Ca15Hf5Ge4H6O36 [No. 31] / ML-DFT-HSE06 / predicted lowest direct bandgap 5.45 eV
Y3Ag4BiTe8 [No. 2] / ML-DFT-HSE06 / predicted lowest direct bandgap 1.47 eV
ZnCuAg4Hg2F12 [No. 14] / ML-DFT-HSE06 / predicted lowest direct bandgap 2.74 eV
C10H16Cl5Cu3N4S2 [No. 15] / ML-DFT-HSE06 / predicted lowest direct bandgap 2.81 eV
EuCuP4O12 [No. 2] / ML-DFT-HSE06 / predicted lowest direct bandgap 1.99 eV
Ba9EuAgTe3As7 [No. 8] / ML-r2SCAN+rVV10 / predicted lowest direct bandgap 0.25 eV
GaSeBr [No. 58] / ML-HSE06+D3 / predicted lowest direct bandgap 3.42 eV
Ba2ZrTiN4 [P4/nmm] / ML-DFT-HSE06 / predicted lowest direct bandgap 1.82 eV
Y4Ti5Te3O24 [No. 1] / ML-DFT-HSE06 / predicted lowest direct bandgap 3.22 eV
YTa3N6 [No. 1] / ML-DFT-r2SCAN / predicted lowest direct bandgap 1.43 eV
LaBiTa2O8 [No. 82] / ML-DFT-HSE06 / predicted lowest direct bandgap 5.06 eV
Sr2La4FeCoO12 [No. 1] / ML-DFT-HSE06 / predicted lowest direct bandgap 1.84 eV
NbBS4 [P21/c] / ML-DFT-r2SCAN / predicted lowest direct bandgap 1.05 eV
CuZnGa2Si3SnN8 [No. 7] / ML-DFT-HSE06 / predicted lowest direct bandgap 1.55 eV
Li4Ba3Ge2N6 [No. 12] / ML-DFT-r2SCAN / predicted lowest direct bandgap 2.42 eV
Y2SeS2 [No. 166] / ML-HSE06+D3 / predicted lowest direct bandgap 3.51 eV
Na3Li3YBiSe8 [No. 25] / ML-DFT-HSE06 / predicted lowest direct bandgap 1.32 eV
C18H48Si4Te [R3] / ML-r2SCAN+rVV10 / predicted lowest direct bandgap 4.32 eV
Tl3La2BiS6 [C2/m] / ML-r2SCAN+rVV10 / predicted lowest direct bandgap 1.93 eV
Be2B2O5 [Pmc21] / ML-r2SCAN+U+rVV10 / predicted lowest direct bandgap 7.74 eV
SrGe(AsO4)2 [No. 15] / ML-DFT-HSE06 / predicted lowest direct bandgap 5.18 eV
In3O3(PO4) [No. 160] / ML-DFT-r2SCAN / predicted lowest direct bandgap 2.92 eV
Sc2VO4(PO4) [I-4m2] / ML-DFT-r2SCAN / predicted lowest direct bandgap 3.28 eV
Cs2ReI2Br4 [No. 139] / ML-DFT-HSE06 / predicted lowest direct bandgap 2.56 eV
Si8H11N3O4Zn [No. 2] / ML-DFT-HSE06 / predicted lowest direct bandgap 4.73 eV
Ca2BiAt [I41/amd] / ML-DFT-r2SCAN / predicted lowest direct bandgap 1.28 eV
SnTeO4F2 [No. 14] / ML-DFT-r2SCAN / predicted lowest direct bandgap 2.18 eV
TlFeO(CO3) [No. 57] / ML-r2SCAN+U / predicted lowest direct bandgap 2.08 eV
CoWO3F2 [No. 164] / ML-DFT-HSE06 / predicted lowest direct bandgap 4.14 eV
RbPuVO4 [Imma] / ML-r2SCAN+U / predicted lowest direct bandgap 0.55 eV
CaZn3Si2W4O16 [No. 20] / ML-DFT-r2SCAN / predicted lowest direct bandgap 1.62 eV
NaBaCsSn [F-43m] / ML-DFT-r2SCAN / predicted lowest direct bandgap 0.73 eV